Rough figures, taken from calculations and perturbed at random

theta-Al2O3 in C2/m, Ga on Al's site / approximate DFT-HSE06 (remark: at or just beyond a band edge in HSE06) / charge-state transition level (-/0) referenced to the VBM: 6.64 eV
wurtzite aluminum nitride, zirconium–zirconium defect pair (Zr_Al–Zr_Al) / approximate DFT-HSE06 / charge-state transition level (2-/-) referenced to the VBM: 4.96 eV